Estimates from a network trained on simulations for materials that may not exist (not simulated directly)

According to ML-hybrid DFT (HSE06), Hf$_4$PdCu in P4/mmm has a predicted energy gap of 0.00 eV.